crystal; symmetry; system; functional; remark; result
YScN2; Pna2_1; -; ML-r²SCAN+rVV10; -; rigidity modulus 45 GPa
interface between Ba3Cu and a-HfO2; -; -; ML-r2SCAN; a learned potential made the glass; work of separation W_sep without relaxation 2.4 J/m2
Y2Hf2Te8Se5; Ibam; -; ML-HSE06; -; predicted bandgap 0.2 eV
NaCu3MnS4; P-43m; (210) slab; an ML model of the study of adsorption in HSE06+D4 (starting from r²SCAN's structures); -; adsorption energy E_ads of CH3 calculated using HSE06 with the D4 dispersion correction 0.5 eV
W2MoN5; P31m; -; ML-r2SCAN; -; plasma energy 1.5 eV
CsAlO2; Fd-3m; -; ML-r2SCAN; without LO-TO splitting; highest Γ-point phonon frequency 921 cm-1
amorphous Nb79Si21 oxide; -; -; ML-r²SCAN+rVV10; a learned potential made the glass; formation energy relative to the pure elements -2.9 eV per atom
LaZn2InGeCN6; P2; (101) slab; ML-r2SCAN; -; specific surface energy 1.1 J/m2
ordered In2.5Ga0.5Cl4; F-43m; (100) slab; ML-r2SCAN; -; IP 5.9 eV
amorphous germanium-tellurium-sulfur (42 at.% Ge, 16 at.% Te and 42 at.% S); -; -; ML-r²SCAN+rVV10; a learned potential made the glass; modulus of elasticity 25 GPa
Si(100)–Sc3RuC4 interface, with P segregated at the interface; -; -; ML-r2SCAN; -; energy per unit interface area 0.2 J/m2
AgGaS2; I-42d; Mn_{Ga} defect; ML-HSE06; further charges may be stable; trap level E_t − E_v (0/-1) 0.5 eV
NaP5Se3S; P-1; -; ML-r2SCAN; without LO-TO splitting; highest Γ-point phonon frequency 508 cm-1
K3LiNp2Se6; C2/m; (100) slab; ML-r2SCAN; -; specific surface energy 0.3 J/m2
Ba5ZrTi4O15; Cmmm; -; ML-HSE06; -; predicted bandgap 3.4 eV
amorphous arsenic-antimony-tellurium-selenium (14 at.% As, 30 at.% Sb, 7 at.% Te and 49 at.% Se); -; -; ML-HSE06; a learned potential made the glass; predicted E_gap (excl. tail states) 1.8 eV